Estimates from a network trained on simulations for real and hypothetical materials (not calculations)

When BaCa2ZnIn4 (space group R-3m) is calculated with ML-r²SCAN, the incompressibility is 35 GPa.

We ran ML-r2SCAN+rVV10 with HSE06 band edges on an iodine-for-tellurium substitution in tin(II) telluride (space group Pnma) (remark: further charges may be stable) and found that its (+1/0) level relative to the valence band maximum is 0.5 eV.

We ran ML-r²SCAN on amorphous SiO<sub>2</sub>/HfO<sub>2</sub> with a mixed-oxide dipole layer (75% Pm, 25% Ga) (remark: a learned potential made the glass; this method failed a lab check; the HfO2 is largely crystalline) and found that its shift in threshold voltage is -0.44 V.

When Rb<sub>2</sub>Ni<sub>3</sub>F<sub>8</sub> (space group Cmc2<sub>1</sub>) (T = 300 K) is calculated with ML-r2SCAN+U, the isotope-pure lattice thermal conductivity (LTC) is 1.6 W/(m·K).

When Co<sub>12</sub>BC<sub>7</sub> (space group R-3) is calculated with ML-r²SCAN, the estimated band gap E<sub>g</sub> is 0.0 eV.

When the Ca<sub>x</sub>Pb<sub>1−x</sub>SnO<sub>3</sub> (x = 0.5)/SrTiO<sub>3</sub> heterojunction, (001) orientation, at the in-plane lattice constant of LaScO<sub>3</sub> is calculated with an ML model of a dielectric-dependent hybrid with spin–orbit coupling (remark: this method failed a lab check), the band offset VBM(Ca<sub>0.5</sub>Pb<sub>0.5</sub>SnO<sub>3</sub>) − VBM(SrTiO<sub>3</sub>) is 0.3 eV.

We ran ML-HSE on C on P's site in P (space group P-1) (remark: further charges may be stable) and found that its (0/-1) level relative to the valence band maximum is 1.0 eV.

When a (010)-oriented Y<sub>4</sub>Mg<sub>3</sub>CuSn<sub>4</sub>Pt surface (space group Pm) is calculated with ML-RPBE, the energy of hydrogen adsorption with the revised Perdew–Burke–Ernzerhof (RPBE) functional is -0.6 eV.

We ran ML-r2SCAN+rVV10 on amorphous Ta60Nb23Co17 oxide (remark: a learned potential made the glass) and found that its elastic modulus (E) is 85 GPa.

We ran ML-r2SCAN+rVV10 on La<sub>2</sub>BS<sub>3</sub> (space group Immm) and found that its estimated band gap E<sub>g</sub> is 0.0 eV.

We ran ML-r2SCAN+D4 on HPO<sub>3</sub> (space group C2/c) and found that its G-modulus is 23 GPa.

We ran ML-r2SCAN+rVV10 on a TaAs(103)/CeO<sub>2</sub>(110) junction (remark: this method failed a lab check) and found that its work of separation (WoS) is 1.3 J m-2.

We ran ML-r²SCAN on the Ti<sub>3</sub>Si/a-Al<sub>2</sub>O<sub>3</sub> interface (remark: a learned potential made the glass; this method failed a lab check) and found that its eWF is 3.7 eV.

We ran ML-r²SCAN on a (010)-oriented CoSi<sub>6</sub>P<sub>6</sub>Rh surface (space group P2<sub>1</sub>) (from the bulk band edges) and found that its valence band maximum below the vacuum level is 5.6 eV.

We ran ML-r²SCAN on the (310) surface of Bi3Te (space group Pm-3n) and found that its E<sub>surf</sub> is 0.2 J m-2.

When La<sub>2</sub>YLuNbAlO<sub>10</sub> (space group Cm) is calculated with ML-r²SCAN, the valence-band hole effective mass is 2.5 m_0.

We ran ML-r²SCAN on amorphous Al46La29Si25 oxide (remark: a learned potential made the glass) and found that its estimated bandgap energy with band tails included is 4.3 eV.

We ran ML-r²SCAN on a (001)-oriented Nb<sub>2</sub>Cu<sub>4</sub>S<sub>5</sub>Cl<sub>3</sub> surface (space group Imm2) and found that its E<sub>vac</sub> − E<sub>F</sub> is 5.7 eV.

When Fm-3m HoAs(100) on Pm-3m YPd3(111) is calculated with ML-r2SCAN+rVV10 (remark: this method failed a lab check), the work of separation (WoS) is 2.1 J m-2.

When migration of the titanium interstitial in ordered Ti<sub>0.75</sub>Hf<sub>0.25</sub> (space group P6<sub>3</sub>/mmc) (path: the easiest) is calculated with ML-r2SCAN on a learned potential's paths, the E<sub>m</sub> is 0.4 eV.

We ran ML-r2SCAN+rVV10, averaged at 300 K on CaLu<sub>2</sub>Te<sub>4</sub> (space group Pnma) and found that its avg. m<sub>h</sub>* is 0.5 m_0.

We ran ML-r²SCAN on Cr3PdB3 (space group Cmcm) and found that its estimated band gap E<sub>g</sub> is 0.0 eV.

When a (111)-oriented CsAgIn<sub>4</sub> surface (space group P4/nmm) is calculated with ML-r²SCAN, the E<sub>vac</sub> − E<sub>F</sub> is 3.1 eV.

When a-Y<sub>0.38</sub>Sr<sub>0.29</sub>Mg<sub>0.19</sub>La<sub>0.14</sub>O<sub>0.67</sub>N<sub>0.393</sub> is calculated with ML-r²SCAN (remark: a learned potential made the glass), the static k value is 19.